These calculated values have been blurred a little, so none is exact

1. wurtzite aluminium nitride in P63mc, H interstitial (H_i): approximate HSE06 hybrid DFT transition level above valence band (+1/-1) 3.32 eV
2. monoclinic hafnium dioxide in P21/c, Hf vacancy (V_Hf): approximate HSE06 hybrid DFT (remark: the host may rearrange around v_Hf(-1); v_Hf(-4) may not be converged) transition level above valence band (-1/-4) 2.01 eV